compound	symmetry	case	functional	migration energy barrier [eV]
SrTi4O9	Pmmn, No. 59	Sr hopping between interstitial positions, ion charge: 2, path: the easiest	ML-r2SCAN on a learned potential's paths	3.03